Estimates, from a fitted model

Columns: ML-estimated index of refraction; ML-estimated enthalpy of formation from the elements [eV/at.]; ML-estimated volume per atom [Å³/atom]
Gd2.4Fe0.6Ga5O12 (#230) = 2.0 -2.69 11.61
(CH4)2PdCl4 = 1.7 -0.47 13.38
KYGe2O6 = 1.7 -2.56 14.63
LiCuPO4 (#62) = 1.7 -2.14 10.25
LiNaTeO4 = 1.7 -1.72 11.94
SmTaH4NO4F = 1.8 -2.15 10.37
K2CdSn4N4 = 2.8 -0.10 20.2
Rb3ZnCl5 = 1.6 -2.07 31.0
CaSiH2NiO5 = 1.7 -2.26 9.82
HSr2Nb3O10 = 2.1 -2.93 13.04
Pb0.3201Sr0.0099Cd0.541Ba0.129F2 = 1.6 -2.65 14.93
Mg2.97Fe0.03P2O8 = 1.5 -2.99 12.05
Ti2Sn3Se2S12 = 3.1 -0.78 21.7
(OH4)2TeCl6 = 1.7 -0.77 16.17
SrMg0.3Zn0.7Ge2O6 = 1.8 -2.35 13.06
Eu2Sn2S7 = 2.8 -1.26 23.1
LiCl0.98Br0.02 = 1.7 -2.12 17.23
LiAu(SiO3)2 = 1.8 -2.27 12.18
Cs2Sr2S3O12 = 1.6 -2.32 16.77